Neural-network predictions for real and hypothetical materials

At the ML-r²SCAN+rVV10 level, the (010) surface of LiCa2ICl4 (space group P-1) shows an ionization potential of 7.03 eV. According to ML-HSE06 hybrid DFT, CaRh2Sb2 (space group P3221) has a predicted band gap of 0.09 eV. According to ML-r²SCAN+D4, RbNaTe5 (space group P-4) (temperature: 300) has a mean lattice thermal conductivity with one isotope of each element at 300 K by the Boltzmann equation in r2SCAN of 0.37 W/(m K). According to ML-r²SCAN with HSE06 band edges, OsB2 on 4H-SiC(0001) (remark: this method failed a lab check) has an electron barrier of 1.68 eV. At the ML model of the study of a defect (r²SCAN, against HSE06's band edges, with one trapped carrier's self-interaction removed) level, Sb on Te's site in BeTe (space group F-43m) (remark: further charges may be stable) shows a defect's formation energy in mid-gap, under the growth that favours it of 0.39 eV. According to ML-r2SCAN meta-GGA, Y2Te2O7 (space group Fd-3m) has a bulk modulus of 156 GPa. At the ML-HSE06 hybrid DFT level, silver incorporated on the beryllium sublattice in Cd3BeTe4 (space group P-43m) (remark: further charges may be stable) shows a transition level above valence band (0/-1) of 0.18 eV. At the ML-r2SCAN meta-GGA level, Li5AlSe4 (space group P-42m) shows a formation energy of -1.33 eV per atom. At the ML-r²SCAN+rVV10 with HSE06 band edges level, the CaWO4(112)/InP(111)B interface shows a valence offset (film less substrate) of -3.75 eV. According to ML-r²SCAN+rVV10, RuAl(110) on CaO(001) (rock salt structure) (remark: this method failed a lab check) has a work of separation of 1.05 J/m². According to ML-r²SCAN with HSE06 band edges, AlN(0001) contacted by Sc3In (remark: this method failed a lab check) has an electron barrier of 2.78 eV. At the ML-r²SCAN+rVV10 level, bilayer MgPTe3 (remark: this method failed a lab check) shows a work of separation of 0.247 J/m². According to ML-r²SCAN+rVV10 with HSE06 band edges, a film of AgMg(110) on BeAl2O4(100) has an electron barrier of 4.19 eV. At the ML-DD-RSH-CAM level, a nitrogen-on-silicon antisite defect in beryllium silicon nitride (BeSiN2) (space group Pbca) (remark: further charges may be stable) shows a transition level above valence band (+1/0) of 2.96 eV. At the ML-HSEsol level, Mg23Bi2Se15S8 (space group P1) shows a predicted band gap of 1.40 eV. According to ML-r²SCAN+U+rVV10, MnC6O6N2H6Se2F6 (space group P-1) (remark: without LO-TO splitting) has a highest zone-center phonon frequency of 3232 cm⁻¹. According to ML-r2SCAN meta-GGA, a crystalline V3MoC4 electrode on amorphous HfO2 (remark: a learned potential made the glass; this method failed a lab check) has an effective work function of 4.43 eV. According to ML-r²SCAN+rVV10, SrSnB2S6 (space group R-3) has a formation energy of -0.88 eV per atom. According to ML-r²SCAN+U, BaMn3O6 (space group Cc) has a formation energy of -2.24 eV per atom. At the ML-r2SCAN meta-GGA level, Ba4YWReO12 (space group Imm2) shows a hole mass of 3.7 m_e. At the ML-r²SCAN+rVV10 level, a film of Bi(0001) on Nb2C(01−12) (remark: this method failed a lab check) shows a work of separation of 2.05 J/m². According to ML-r2SCAN meta-GGA, the (510) surface of Y4V6Si9 (space group C2/m) has a work function of 3.84 eV. According to ML-r²SCAN+rVV10, the Na7VAs4(001) surface (space group C2/c) has a surface energy of 0.43 J/m². At the ML-r²SCAN+rVV10 with HSE06 band edges level, P212121 ZnO2H2(001) on Fm-3m CaSe(100) shows a valence offset (film less substrate) of -2.40 eV. At the ML-r2SCAN meta-GGA level, the MgGa2GeN4(102) surface (space group I-42m) shows an ionization potential of 5.31 eV. According to ML-r²SCAN+rVV10 with HSE06 band edges, Pb(111) on NaCl(001) (rock salt structure) has an electron barrier of 2.82 eV. According to ML-r²SCAN with HSE06's shift, non-crystalline B-Al-Si-O-N (cation ratio B:Al:Si = 47:37:16, N/(N+O) = 0.24) (remark: a learned potential made the glass; this method failed a lab check) has a predicted Tauc gap of 5.57 eV. According to ML-r²SCAN with HSE06 band edges, TiB on AlN(000-1) (remark: this method failed a lab check) has an electron barrier of 1.01 eV. At the ML-r²SCAN+rVV10 level, Ge2OS (space group Pmc21) (at 300 K) shows an isotopically pure lattice thermal conductivity of 7.0 W/(m K). At the ML-r2SCAN meta-GGA level, a crystalline Nb3MoN4 electrode on amorphous HfO2, with 7 interfacial O atoms per nm² (remark: a learned potential made the glass) shows a unrelaxed work of separation of 4.05 J/m². According to an ML model of a learned potential, non-crystalline silicon magnesium oxide (Mg/(Si+Mg) = 0.13) has a density of 2.25 g/cm³. At the ML-HSE06 hybrid DFT level, the Hg5In2S8(116) surface (space group I-4m2) (from the bulk band edges) shows an ionization potential of 6.33 eV.